Compound, Space group, System, Method, Result
monoclinic Si2TeSe3, "Pm, no. 6", at a temperature of 300 K, ML-r2SCAN+rVV10, κL at 100 nm grain size 2.50 W/(m·K)
Y2CrSb, Amm2, -, ML-r2SCAN+rVV10, VLT (10 nm film) 32.3 %
MoRhTi2, P4mm, -, ML-r2SCAN, interconnect figure of merit ρλ 12.2 ×10⁻¹⁶ Ω m²
rhombohedral SrPdGe2, "R-3m, no. 166", -, ML-r2SCAN, reflectance at 650 nm 47.5 %